The numbers that follow are not calculations or measurements: all are machine-learned estimates of what the specified method would give. Some random noise has been added.

For the neutral-pair binding energy (positive when the pair is more stable than its separate neutral parts) of substitutional Cr on the Te site and the As_Te substitutional defect side by side in monolayer MoTe2, ML-estimated HSE06 yields 0.9 eV.
Property: neutral-state binding energy; system: a defect pair in SiGe, ordered as zinc blende (the real alloy is random) with the Pt-on-Ge substitution next to one Fe atom in place of a host Si atom; ML-estimated HSE06 value: about 0.6 eV.
The entry for a film of TiN(001) on polar orthorhombic hafnia-type ZrO2(210) with C impurities at 4.3e14 cm⁻² at the interface (remark: not checked against measurements) records the ML-estimated r2SCAN relaxed separation work as 0.8 J/m2.
Evaluating the pair binding energy (energy of the isolated neutral defects minus that of the neutral pair) for the nearest-neighbour configuration of one Mo atom in an interstitial position and one In atom in place of a host B atom in zinc-blende BAs with ML-estimated HSE06 gives 0.4 eV.
This section concerns a layer of Ag(111) on a substrate of Ti-ended Mn5Si3-type Ti5Si3(0001) with 1.3e15 atoms/cm² of N sandwiched between them (remark: not checked against measurements), whose work of adhesion (energy per area to part the interface into relaxed surfaces, leaving the impurity where the energy is lower) in ML-estimated r2SCAN is 1.0 J/m².
In the case of Na at an interstitial site next to substitutional Ga on the Si site in Si, the binding energy (separated minus paired, all defects neutral) from ML-estimated HSE06 is 2.2 eV.
At the ML-estimated HSE06 level, the binding energy (drop in energy from two distant neutral defects to one neutral pair) for O at an interstitial site immediately neighbouring the Te-on-O substitution in La2O3 is -0.4 eV.
If you need the neutral binding energy (referenced to the two isolated neutral defects, positive if pairing is favoured) for an extra B atom between lattice sites and one As atom in place of a host Si atom in adjacent positions in the SiGe lattice, ML-estimated HSE06 gives about 0.99 eV.
For substitutional B in the first coordination shell of substitutional Ba on the Ge site in germanium, the ML-estimated HSE06 neutral-pair binding energy is about 1.2 eV.
We consider the Mo_i defect added to a vacancy with three Sn on neighbouring lattice sites in Si (remark: all defects neutral), for which the ML-estimated HSE06 incremental interstitial binding energy is about 2.7 eV.
